ML-r²SCAN+rVV10 predicts that a-In2O3–WO3–SnO2 (50.4 mol% In2O3, 25.6 mol% WO3, 24.1 mol% SnO2) (remark: a learned potential made the glass) has a Young's modulus of 98 GPa.
ML-r²SCAN+rVV10 gives a-Ag55Ge4Sb11Te30 (at.%) (remark: a learned potential made the glass) a Young's modulus of 37.9 GPa.
ML-r²SCAN+rVV10 predicts that a-SnO2–Ga2O3–Al2O3 (75.8 mol% SnO2, 13.7 mol% Ga2O3, 10.6 mol% Al2O3) (remark: a learned potential made the glass) has a Young's modulus of 136 GPa.
ML-r²SCAN+rVV10 predicts that a-Si0.86Zr0.14O1.24N0.51 (remark: a learned potential made the glass) has a Young's modulus of 112 GPa.
ML-r²SCAN+rVV10 predicts that a-ZrO2–Lu2O3 (95.3 mol% ZrO2, 4.7 mol% Lu2O3) (remark: a learned potential made the glass) has a Young's modulus of 138 GPa.
ML-r²SCAN+rVV10 gives amorphous Si15As5Sb4Se76 (remark: a learned potential made the glass) a Young's modulus of 12.5 GPa.
ML-r²SCAN+rVV10 predicts that a-Si0.81Hf0.19O0.8N0.8 (remark: a learned potential made the glass) has a Young's modulus of 152 GPa.
ML-r²SCAN+rVV10 predicts that a-As40Se30Sn30 (remark: a learned potential made the glass) has a Young's modulus of 30.0 GPa.
ML-r²SCAN+rVV10 predicts that amorphous Si45Pd38Ba17 oxynitride with 21% N (remark: a learned potential made the glass) has a Young's modulus of 69 GPa.
ML-r²SCAN gives Fe78Co8B14 amorphous alloy (at.%) (remark: a learned potential made the glass; the modulus is about 15% above a fully relaxed glass's) a Young's modulus of 163 GPa.
ML-r²SCAN gives amorphous Fe68W20Ta6Si6 (remark: a learned potential made the glass; the modulus is about 15% above a fully relaxed glass's) a Young's modulus of 167 GPa.
ML-r²SCAN+rVV10 predicts that a-B16C8H47N29 (1.651 g/cm3) (remark: a learned potential made the glass) has a Young's modulus of 66 GPa.